Estimated by a model fitted to DFT

baddeleyite-type HfO₂, Nb–Ni complex (Nb_Hf–Niᵢ) / surrogate HSE06 hybrid DFT (remark: shallow levels aren't counted) / transition level ε(0/−) measured from the VBM: 4.45 eV